ML estimates for real and hypothetical materials (not simulated directly).

Calculations on Ru₃Ge₂Si₄ (C2/m) with ML-r²SCAN yield a states at the Fermi level of 0.11 per eV per atom.
With ML-r²SCAN, we obtain for Ir₈Zn₂Si (Immm) a states at the Fermi level of 0.63 per eV per atom.
With ML-r²SCAN, we obtain for CeOsSi₂ (P2₁/m) a states at the Fermi level of 0.68 per eV per atom.
With ML-r²SCAN+rVV10, we obtain for In₈Bi₃ (C2/m) a states at the Fermi level of 0.45 per eV per atom.
Calculations on Ag6IrCa5 (Immm) with ML-r²SCAN yield a states at the Fermi level of 0.47 per eV per atom.
With ML-r²SCAN, we obtain for CaMn4SbP2 (P4/mmm) a states at the Fermi level of 0.39 per eV per atom.
With ML-r²SCAN, we obtain for CaRhPt₆ (R-3) a states at the Fermi level of 0.9 per eV per atom.
With ML-r²SCAN, we obtain for Eu₄Mg₇As₆ (Fm-3m) a states at the Fermi level of 0.10 per eV per atom.
Calculations on Ni₂TcSn (Fm-3m) with ML-r²SCAN yield a states at the Fermi level of 0.9 per eV per atom.
With ML-r²SCAN, we obtain for Ba₅Y (P4/n) a states at the Fermi level of 1.0 per eV per atom.
With ML-r²SCAN, we obtain for Hf₂AuSb₃ (P-4m2) a states at the Fermi level of 0.46 per eV per atom.
Calculations on Y2RuPd3Ga4 (P-4m2) with ML-r²SCAN yield a states at the Fermi level of 0.49 per eV per atom.